Neural-network predictions (not simulated directly):

When a neutral Cu monovacancy in Cu2Mo2O5 (P-1) (Cu-rich growth conditions) is calculated with ML-DFT (r2SCAN), the formation energy is 0.16 eV.